Neural-network predictions for known or invented materials (not calculations)

Task: estimate the ML-r2SCAN result for Fe3HfGdBaSiO11 [C2/c].
Answer: high-frequency dielectric constant 4.60

Task: estimate the ML-HSE06 result for Ni4Nb6O9F10 [Pmn21].
Answer: high-frequency dielectric constant 5.10

Task: estimate the ML-HSE06 result for Sr3Si2Ge4Ru3O21 [P4/mmm].
Answer: high-frequency dielectric constant 4.07

Q: What does ML-r2SCAN give for AsTeS2 [P1]?
A: The electronic dielectric permittivity εel (r2SCAN meta-GGA) is 6.72.

Q: What does ML-HSE06 give for Ba2LaSbO6 [Fm-3m]?
A: The high-frequency dielectric constant is 3.82.

Q: What does ML-r2SCAN give for Th2CaLiTeN3 [Pnma]?
A: The electronic dielectric permittivity εel (r2SCAN meta-GGA) is 6.87.

Task: estimate the ML-HSE06, on the structure from r2SCAN+rVV10 result for YScSe3 (yttrium scandium selenide) [P21/m].
Answer: high-frequency dielectric constant (HSE06) 6.83

Task: estimate the ML-r2SCAN result for TaSbO4F2 [Pnma].
Answer: electronic dielectric permittivity εel (r2SCAN meta-GGA) 3.52

Task: estimate the ML-HSE06 result for FeIn2AgF6 (iron indium silver fluoride) [I4/mmm].
Answer: high-frequency dielectric constant 3.63

Task: estimate the ML-r2SCAN result for La2TiO5 [Pnma].
Answer: high-frequency dielectric constant 4.29

Task: estimate the ML-HSE06 result for Ga2SnO4 (gallium tin oxide) [Ama2].
Answer: high-frequency dielectric constant 3.70

Q: What does ML-HSE06 give for CuHgF7 (copper mercury fluoride) [P21]?
A: The high-frequency dielectric constant is 3.57.

Q: What does ML-r2SCAN give for La35YMo6O72 [P1]?
A: The electronic dielectric permittivity εel (r2SCAN meta-GGA) is 4.34.

Task: estimate the ML-r2SCAN result for Li2BaSiSeS3 [P1].
Answer: high-frequency dielectric constant 4.35

Task: estimate the ML-r2SCAN result for R-13 (CClF3) [P21/c].
Answer: electronic dielectric permittivity εel (r2SCAN meta-GGA) 2.03

Q: What does ML-HSE06 give for MoIn2TaScO7 [P21/c]?
A: The high-frequency dielectric constant is 6.34.